Output of a DFT surrogate (not simulated directly)

When Cs<sub>2</sub>MoF<sub>6</sub> in Fm-3m, cubic is calculated with ML-r2SCAN+U, the F<sub>vib</sub> including zero-point energy at 298 K is -21 meV/atom.
We ran ML-DFT-r2SCAN on Li<sub>3</sub>PbC<sub>2</sub>S<sub>2</sub> in P6<sub>3</sub>/mmc, hexagonal and found that its mean atomic volume is 16.7 Å^3/atom.
We ran ML-r2SCAN with HSE06 band edges on interstitial H in GaAl3As4 in P-43m (in the growth that favours it most) (remark: further charges may be stable) and found that its formation energy in the +1 charge state with the Fermi level at the valence band maximum is 1.15 eV.
We ran ML-DFT-r2SCAN on MnSi<sub>2</sub>B<sub>4</sub>OsW<sub>5</sub> in P-1, triclinic and found that its mean atomic volume is 11.6 Å^3/atom.
When GdAg in Pm-3m is calculated with ML-DFT-r2SCAN, the largest local spin moment inside an integration sphere is 7.16 Bohr magnetons.
We ran ML-r2SCAN+rVV10 on C8H12ClN3O in P-1 and found that its predicted V(dE_g/dV) is 0.95 eV.
We ran ML-DFT-r2SCAN on Ba<sub>2</sub>PtP<sub>2</sub> in C2/m, monoclinic (remark: probably metallic, and in good metals electrons carry most of the heat) and found that its minimum lattice thermal conductivity κ<sub>min</sub> is 0.522 W/m·K.
We ran ML-r2SCAN with spin–orbit coupling on EuZnIO<sub>6</sub> in R32, rhombohedral and found that its valence-band linear Rashba/Dresselhaus spin-splitting coefficient is 0.1311 eV Å.
When Hf<sub>2</sub>AlRh<sub>3</sub> in P4/mmm, tetragonal is calculated with ML-DFT-r2SCAN, the real permittivity ε′ at 633 nm is -0.1.
When tetragonal MgF<sub>2</sub>(110)/monoclinic TaON(100) is calculated with ML-r2SCAN+rVV10, the d<sub>min</sub> (film–substrate) is 2.01 Å.
We ran ML-DFT-r2SCAN on BiNiSe in P3m1, trigonal and found that its R at λ = 650 nm is 57.4 %.
When LaTi<sub>4</sub>Te<sub>2</sub>Se<sub>10</sub> in P-3m1, trigonal is calculated with ML-r2SCAN+rVV10, the density of states at the Fermi energy including spin-orbit interaction is 0.308 per eV per atom.